Estimated by a model fitted to DFT

α-quartz SiO2, first-neighbour pair formed by Br on the O sublattice and Hf on the Si sublattice by ML-HSE06 -> fixed-charge binding energy (q = -1) 0.82 eV
HfZrO4 in Pc, carbon in place of one oxygen atom next to silicon substituting for zirconium, an ordered alloy by estimated HSE06 -> binding energy (positive if they attract) (C_O(+4) + Si_Zr(0) → C_O–Si_Zr(+4)) 2.94 eV
zinc-blende GaAs in F-43m, Al atom occupying a Ga site paired with Al replacing a Ga atom by ML-HSE06 -> binding energy for Al_Ga(0) + Al_Ga(0) → Al_Ga–Al_Ga(0) -0.04 eV
bulk hexagonal BN, extra, interstitial Mn atom beside N replacing a B atom by ML-estimated HSE06 -> charge-conserving binding energy for N_B(0) + Mn_i(+1) → N_B–Mn_i(+1) 3.12 eV
2H-WSe2, La in place of one W atom paired with substitutional Zr on the W sublattice by ML-predicted HSE06 -> energy gain upon La_W(-1) + Zr_W(-2) → La_W–Zr_W(-3) -0.57 eV
monoclinic ZrO2 in P21/c, Li on Zr's site next to W on Zr's site by ML-predicted HSE06 -> binding energy associated with Li_Zr(0) + W_Zr(+2) → Li_Zr–W_Zr(+2) 0.4 eV
wurtzite AlN, Cl on the N sublattice directly beside one Sr atom in place of a host Al atom by ML-predicted HSE06 -> binding energy (positive if they attract) (Cl_N(+2) + Sr_Al(-1) → Cl_N–Sr_Al(+1)) 1.52 eV
wurtzite ZnO, vacancy of O next to interstitial Li by ML-estimated HSE06 -> stabilization energy of the pair in v_O(0) + Li_i(+1) → v_O–Li_i(+1) 0.1 eV
monoclinic HfO2 in P21/c, Fe substituting for Hf paired with Sr on the Hf sublattice at nearest-neighbour distance by ML-predicted HSE06 -> pair binding energy for a Fermi level at the host's own trapped hole's level 0.04 eV
Cu2O in Pn-3m, interstitial Fe next to interstitial vanadium (V, which isn't a vacancy) by ML-estimated hybrid DFT (HSE06) -> binding energy (positive if they attract) (Fe_i(0) + vanadium_i(+1) → Fe_i–vanadium_i(+1)) 0.72 eV
zinc-blende AlAs, substitutional C on the As sublattice next to interstitial Mn by ML-predicted HSE06 -> binding energy with the Fermi level at mid-gap 0.72 eV
alpha-GaN, Al_Ga substitution next to Si in place of one N atom by estimated HSE06 -> binding energy (positive if they attract) (Al_Ga(0) + Si_N(+1) → Al_Ga–Si_N(+1)) -0.13 eV
diamond-cubic Ge in Fd-3m, 1NN complex of a single Cu interstitial with interstitial O by estimated HSE06 -> binding energy for Cu_i(+1) + O_i(0) → Cu_i–O_i(+1) 0.25 eV
rutile SnO2, F in place of one O atom paired with substitutional Fe on the Sn sublattice by ML-estimated HSE06 -> complex binding energy with E_F at mid-gap 0.21 eV
beta-Si3N4 in P63/m, substitutional Al on the Si site adjacent to substitutional Te on the N site by ML-HSE06 -> binding energy (positive if they attract) (Al_Si(0) + Te_N(+2) + h⁺ → Al_Si–Te_N(+3)) 1.71 eV
hexagonal La2O3 in P-3m1, La vacancy paired with the Mn_i defect at nearest-neighbour distance by surrogate HSE06 -> binding energy (positive if they attract) (between neutral defects) 7.47 eV
hafnon, HfSiO4, F at a site normally held by O immediately neighbouring the In-on-Hf substitution by estimated HSE06 -> pair binding energy (F_O(+1) + In_Hf(-1) → F_O–In_Hf(0)) 0.73 eV
cubic InP in F-43m, first-neighbour pair formed by the Cl_P substitutional defect and a single Cd atom replacing In by ML-predicted HSE06 -> binding energy of the complex formed via Cd_In(-1) + Cl_P(+2) → Cd_In–Cl_P(+1) 0.98 eV
SiGe, ordered as zinc blende (the real alloy is random), Au on Ge's site next to interstitial Mn by surrogate HSE06 -> equilibrium binding energy at the conduction band's bottom 1.3 eV
cubic In2O3, Cl_O substitutional defect in the first coordination shell of Cl substituting for O by ML-estimated HSE06 -> complex binding energy for total charge +2 -0.29 eV
4H-SiC, Bi_C-Fe_i pair by estimated HSE06 -> charge-conserving binding energy for Bi_C(+1) + Fe_i(0) → Bi_C–Fe_i(+1) 0.39 eV
tetragonal SrTiO3, 1NN complex of a single Cl interstitial with Sc on the Sr sublattice by ML-estimated HSE06 -> binding energy for all-neutral constituents 1.06 eV
α-Al2O3, I replacing an O atom next to a Si atom occupying an Al site by estimated HSE06 -> binding energy (positive if they attract) (I_O(+2) + Si_Al(+1) → I_O–Si_Al(+3)) -0.63 eV
crystalline InGaZnO4, with Ga and Zn ordered in rows, indium vacancy next to a Cr_i interstitial by ML-HSE06 -> binding energy at E_F = the conduction band's bottom 3.43 eV
C in Fd-3m, Sn_C-F_i pair by estimated HSE06 -> binding energy of the complex formed via Sn_C(0) + F_i(-1) + h⁺ → Sn_C–F_i(0) 1.04 eV
2H-WS2, Al_W substitution paired with a Br atom occupying a S site by ML-predicted HSE06 -> binding energy (positive if they attract) (Fermi level at the valence band's top) 0.75 eV
zircon-type ZrSiO4, Hf_Zr-Cr_i pair by surrogate HSE06 -> binding energy for Hf_Zr(-1) + Cr_i(-1) → Hf_Zr–Cr_i(-2) 0.48 eV
silicon, O on Si's site next to Pt on Si's site by ML-predicted HSE06 -> binding energy (attraction positive) for O_Si(+1) + Pt_Si(0) → O_Si–Pt_Si(+1) 1.78 eV
Si2N2O in Cmc21, F_O-Mo_Si complex by ML-HSE06 -> equilibrium binding energy at mid-gap 0.83 eV
rutile TiO2, germanium substituting for titanium next to a manganese interstitial by ML-predicted HSE06 -> binding energy associated with Ge_Ti(0) + Mn_i(+3) → Ge_Ti–Mn_i(+3) 0.23 eV
bulk 2H-MoS2, N_S-C_i complex by ML-HSE06 -> neutral complex dissociation energy 2.61 eV
α-quartz GeO2 in P3121, S on O's site next to a vacancy of O by ML-HSE06 -> pair binding energy at total charge 0 0.4 eV